Output of a DFT surrogate for possibly hypothetical materials:

We ran ML-r2SCAN on MgPdW2O8 (P42/mmc) and found that its Debye temperature from the mean lattice vibrational frequency is 744 K.
We ran ML-r²SCAN+rVV10 on RbInSe2 (rubidium indium selenide) (I4/mcm) and found that its Debye temperature from the mean lattice vibrational frequency is 221 K.
When Mg2MnAs2 (C2/m) is calculated with ML-r2SCAN, the Debye temperature from the mean lattice vibrational frequency is 336 K.
We ran ML-r²SCAN+rVV10 on Sn2TeSe (R3m) and found that its Debye temperature from the mean lattice vibrational frequency is 177 K.